Neural-network predictions for real and hypothetical materials (not simulated directly).

[ML-r2SCAN with HSE06 band edges] RuB2 on InGaAs2(110) (remark: this method failed a lab check): φBp = 0.7 eV
[ML-r2SCAN with HSE06 band edges] PdSn3 on Ge(111) (remark: this method failed a lab check): φBp = 0.0 eV
[ML-r2SCAN with HSE06 band edges] WGe2/GaN(10-10) (remark: this method failed a lab check): φBp = 2.4 eV
[ML-r2SCAN with HSE06 band edges] Ta2AlC/Si(001) (remark: this method failed a lab check): φBp = 0.8 eV
[ML-r2SCAN with HSE06 band edges] Ti3SiC2/N-terminated diamond(001) (remark: this method failed a lab check): φBp = 1.9 eV
[ML-r2SCAN with HSE06 band edges] Y2C/α-Ga2O3(0001) (remark: this method failed a lab check): φBp = 4.6 eV
[ML-r2SCAN with HSE06 band edges] Pd/SiGe(110) (remark: this method failed a lab check): φBp = 0.3 eV
[ML-r2SCAN with HSE06 band edges] Hf2Cu/AlAs(001) (remark: this method failed a lab check): φBp = 1.3 eV
[ML-r2SCAN with HSE06 band edges] NbB2/Si(110) (remark: this method failed a lab check): φBp = 0.7 eV
[ML-r2SCAN with HSE06 band edges] HfIr3 on N-terminated diamond(001) (remark: this method failed a lab check): φBp = 1.9 eV
[ML-r2SCAN with HSE06 band edges] NiSb/6H-SiC(0001) (remark: this method failed a lab check): φBp = 1.9 eV
[ML-r2SCAN with HSE06 band edges] ScB2/α-Ga2O3(0001) (remark: this method failed a lab check): φBp = 4.7 eV
[ML-r2SCAN with HSE06 band edges] MgY on H-terminated diamond(001) (remark: this method failed a lab check): φBp = 1.1 eV
[ML-r2SCAN with HSE06 band edges] V2B3 on BAs(001) (remark: this method failed a lab check): φBp = 0.5 eV
[ML-r2SCAN with HSE06 band edges] Ti5Ge3/Ge(110) (remark: this method failed a lab check): φBp = 0.1 eV
[ML-r2SCAN with HSE06 band edges] Lu3Si5/CdSe(000-1) (remark: this method failed a lab check): φBp = 1.6 eV
[ML-r2SCAN with HSE06 band edges] YB12/Si(111) (remark: this method failed a lab check): φBp = 0.7 eV
[ML-r2SCAN with HSE06 band edges] PdTe/c-BN(110) (remark: this method failed a lab check): φBp = 3.2 eV
[ML-r2SCAN with HSE06 band edges] Hf/diamond(001) (remark: this method failed a lab check): φBp = 1.4 eV
[ML-r2SCAN with HSE06 band edges] La2Ni3/3C-SiC(110) (remark: this method failed a lab check): φBp = 1.6 eV
[ML-r2SCAN with HSE06 band edges] Sc5Si3 on F-terminated diamond(001) (remark: this method failed a lab check): φBp = 4.7 eV
[ML-r2SCAN with HSE06 band edges] Ti3Pd5/4H-SiC(000-1) (remark: this method failed a lab check): φBp = 1.8 eV
[ML-r2SCAN with HSE06 band edges] HfH2/BP(110) (remark: this method failed a lab check): φBp = 0.7 eV
[ML-r2SCAN with HSE06 band edges] IrGe/6H-SiC(000-1) (remark: this method failed a lab check): φBp = 1.8 eV
[ML-r2SCAN with HSE06 band edges] HfAl3/Ge(111) (remark: this method failed a lab check): φBp = 0.2 eV
[ML-r2SCAN with HSE06 band edges] ReB2/CdTe(001) (remark: this method failed a lab check): φBp = 0.9 eV
[ML-r2SCAN with HSE06 band edges] HfGe2/ZnO(000-1) (remark: this method failed a lab check): φBp = 2.4 eV
[ML-r2SCAN with HSE06 band edges] TiNi3/Si(111), with segregated Y (remark: this method failed a lab check): φBp = 0.7 eV
[ML-r2SCAN with HSE06 band edges] HfSn/Si(110), with segregated Se (remark: this method failed a lab check): φBp = 0.9 eV
[ML-r2SCAN with HSE06 band edges] Lu5Si3/GaAs(001) (remark: this method failed a lab check): φBp = 0.9 eV
[ML-r2SCAN with HSE06 band edges] Rh3Se8/O-terminated diamond(001) (remark: this method failed a lab check): φBp = 2.2 eV
[ML-r2SCAN with HSE06 band edges] Hf5Ge3 on Ge(110) (remark: this method failed a lab check): φBp = 0.1 eV